Estimates, from a fitted model

# ML-estimated microhardness [gigapascals]; ML-estimated enthalpy of formation ΔH_f [eV per atom]; ML-estimated atomic volume [Å³]
Ti<sub>1.08</sub>Nb<sub>0.9</sub>Ge<sub>0.05</sub>Cr<sub>3.97</sub>, 9.1, -0.05, 13.90
hexagonal Ca<sub>0.9031</sub>Ce<sub>0.0279</sub>Mg<sub>2.061</sub>Al<sub>0.008</sub> (P6<sub>3</sub>/mmc, No. 194), 2.08, -0.12, 28.5
Nb<sub>2</sub>AlN, 4.60, -0.85, 13.78
Lu<sub>6</sub>Ge<sub>9</sub>Ir<sub>7</sub>, 6.1, -0.85, 17.72
Zn<sub>2.99</sub>Hf<sub>0.01</sub>Sb<sub>2</sub>, 1.47, -0.12, 23.8
Mo7Fe6, 11.1, 0.01, 13.32
Rb2Sr5As4, 1.62, -1.05, 35.0
MgCuGe, 5.2, -0.20, 16.48
CsLa<sub>2</sub>CuAg<sub>4</sub>, 1.96, -0.18, 27.4
Li<sub>2</sub>CoSi, 4.40, -0.34, 12.51
Er<sub>4</sub>In<sub>5</sub>Ni<sub>2</sub>, 3.67, -0.57, 22.1
Ca3In2P4O16, 5.8, -2.80, 12.16
Ga<sub>7</sub>IrO<sub>12</sub>, 12.3, -2.02, 10.38
cubic Sr<sub>3</sub>Ge (Pm-3m, No. 221), 1.15, -0.42, 39.3
Br2 Gd1 Ge2, 1.66, -1.20, 26.8
Ca<sub>0.931</sub>Mg<sub>1.811</sub>Cd<sub>0.25</sub>Al<sub>0.008</sub>, 2.35, -0.15, 27.8